Surrogate-model predictions

Nb on Zr's site next to W on Zr's site in monoclinic ZrO2 in P21/c was studied in ML-HSE06 hybrid DFT (remark: shallow levels aren't counted), where its transition level above valence band (-1/-2) equals 4.97 eV.
Within ML-estimated HSE06 hybrid DFT, a C–Li defect pair (C_Si–Li_i) in α-quartz silica (remark: shallow levels aren't counted) is found to have a transition level above valence band (+2/+1) of 0.06 eV.